# Neural-network predictions (not calculations)

Calculations on Ta (110) bonded to rutile-structured IrO$_2$ (100) with ML-r²SCAN+rVV10 (remark: this method failed a lab check) yield a work of adhesion W$_{ad}$ (at most 2γ_metal) of 5.5 J/m^2. Calculations on K (110) bonded to M′-fergusonite-structured YTaO$_4$ ($\bar{1}$11) with ML-r²SCAN+rVV10 (remark: this method failed a lab check) yield a work of adhesion W$_{ad}$ (at most 2γ_metal) of 0.263 J/m^2. With ML-r²SCAN+rVV10, we obtain for Al (111) bonded to ZrO$_2$ (001) (baddeleyite type) (remark: this method failed a lab check) a work of adhesion W$_{ad}$ (at most 2γ_metal) of 1.32 J/m^2. Calculations on Nb (110) bonded to N-terminated ε-Fe2N-structured Ta$_2$N (11$\bar{2}$1) with ML-r²SCAN+rVV10 (remark: this method failed a lab check) yield a work of adhesion W$_{ad}$ (at most 2γ_metal) of 3.97 J/m^2. Calculations on Pb (001) bonded to lithiophosphate-structured Li$_3$PO$_4$ (110) with ML-r²SCAN+rVV10 (remark: this method failed a lab check) yield a work of adhesion W$_{ad}$ (at most 2γ_metal) of 0.266 J/m^2. Calculations on Fe (110) bonded to tugarinovite-structured WO$_2$ (111) with ML-r²SCAN+rVV10 (remark: this method failed a lab check) yield a work of adhesion W$_{ad}$ (at most 2γ_metal) of 2.56 J/m^2. Calculations on Pd (111) bonded to TaN-terminated TaN (10$\bar{1}$1) (tungsten carbide type) with ML-r²SCAN+rVV10 (remark: this method failed a lab check) yield a work of adhesion W$_{ad}$ (at most 2γ_metal) of 3.73 J/m^2. With ML-r²SCAN+rVV10, we obtain for Ca (001) bonded to Al$_2$O$_3$ (100) (β-gallia type) (remark: this method failed a lab check) a work of adhesion W$_{ad}$ (at most 2γ_metal) of 0.55 J/m^2.